Approximate values: calculated results with some random noise added.

Here the binding energy (positive if they attract) (Fermi level at mid-gap) for In on Ga's site next to Li on Ga's site in wurtzite GaN (P63mc) is given by approximate DFT-HSE06 as -0.04 eV.
Note that the approximate DFT-HSE06 binding energy (positive if they attract) (Fermi level at the valence band's top) for a B–B defect pair (B_Ga–B_Ga) in hexagonal gallium mononitride is about 0.19 eV.
Based on approximate PBE0, the binding energy (positive if they attract) (Hf_Si(0) + Cu_i(+1) → Hf_Si–Cu_i(+1)) for a Hf–Cu defect pair (Hf_Si–Cu_i) in α-quartz silicon(IV) oxide (P3221, no. 154) is estimated at 0.25 eV.
Turning to a Te–H defect pair (Te_P–H_i) in cubic gallium monophosphide (remark: Te_P–H_i(+2) is lower with its parts further apart), the approximate DFT-r2SCAN binding energy (positive if they attract) (Te_P(+1) + H_i(+1) → Te_P–H_i(+2)) amounts to about -0.74 eV.
Applied to a P–F defect pair (P_N–F_i) in wurtzite gallium mononitride (P63mc, no. 186) (remark: F_i can rearrange into a lower defect), approximate DFT-HSE06 gives the binding energy (positive if they attract) (P_N(0) + F_i(+1) → P_N–F_i(+1)) as 1.69 eV.
Result for a C–Fe defect pair (C_N–Fe_Ga) in α-gallium mononitride (remark: C_N–Fe_Ga(+3) has rearranged away from the named sites; the host may rearrange around C_N(+3)), approximate DFT-HSE06 level, binding energy (positive if they attract) (Fermi level at the valence band's top): about 1.87 eV.
Within the approximate PBE0 approximation, the binding energy (positive if they attract) (F_O(+1) + N_i(-1) → F_O–N_i(0)) for a F–N defect pair (F_O–N_i) in monoclinic hafnium(IV) oxide (P21/c, no. 14) (remark: F_O–N_i can rearrange into a lower defect; N_i can rearrange into a lower defect) takes the value 0.51 eV.
Going by approximate DFT-HSE06, the binding energy (positive if they attract) (H_i(+1) + O_i(+1) → H_i–O_i(+2)) for interstitial H next to interstitial O in InGaZnO4 (P2/m, an ordered alloy) should be -0.47 eV.
With approximate DFT-r2SCAN, the binding energy (positive if they attract) (F_O(+1) + Mg_Si(-2) → F_O–Mg_Si(-1)) for a F–Mg defect pair (F_O–Mg_Si) in α-quartz silicon(IV) oxide is 4.1 eV.
For a B–C defect pair (B_C–C_i) in 4H-carborundum, we find the approximate DFT-HSE06 binding energy (positive if they attract) (B_C(-1) + C_i(0) → B_C–C_i(-1)) to be 1.02 eV.
If approximate DFT-r2SCAN is used for As on Ge's site next to a vacancy of O in rutile GeO2 (P42/mnm), the resulting binding energy (positive if they attract) (As_Ge(+1) + v_O(+2) → As_Ge–v_O(+3)) is about -0.69 eV.
When a Hf–vacancy defect pair (Hf_Si–V_Si) in quartz (silicon(IV) oxide) (P3221, no. 154) (remark: the host may rearrange around Hf_Si–v_Si(-1); Hf_Si–v_Si can rearrange into a lower defect) is treated with approximate DFT-r2SCAN, the binding energy (positive if they attract) (Hf_Si(0) + v_Si(-1) → Hf_Si–v_Si(-1)) is about 4.1 eV.
For the binding energy (positive if they attract) (Si_Y(+1) + v_O(+1) → Si_Y–v_O(+2)) for a Si–vacancy defect pair (Si_Y–V_O) in cubic yttrium sesquioxide (Ia-3, no. 206), the approximate DFT-HSE06 value is 0.9 eV.
For a vacancy–H defect pair (V_Si–H_i) in diamond cubic elemental silicon (Fd-3m, no. 227), the approximate DFT-HSE06 binding energy (positive if they attract) (Fermi level at mid-gap) is 1.77 eV.
Entry for a F–Mg defect pair (F_O–Mg_Si) in alpha-quartz silicon(IV) oxide (remark: the host may rearrange around F_O–Mg_Si(+2); the host may rearrange around Mg_Si(+1); a lower state of Mg_Si(+1) may be missing): approximate DFT-HSE06 binding energy (positive if they attract) (F_O(+1) + Mg_Si(+1) → F_O–Mg_Si(+2)) = 1.3 eV.
The approximate DFT-HSE06 functional places the binding energy (positive if they attract) (Mg_Ga(-1) + Mn_Ga(0) → Mg_Ga–Mn_Ga(-1)) for Mg on Ga's site next to Mn on Ga's site in wurtzite GaN (P63mc) at 0.02 eV.
The approximate DFT-HSE06 value of the binding energy (positive if they attract) (C_Ga(+1) + v_Ga(-2) → C_Ga–v_Ga(-1)) for a C–vacancy defect pair (C_Ga–V_Ga) in wurtzite gallium mononitride is 1.9 eV.
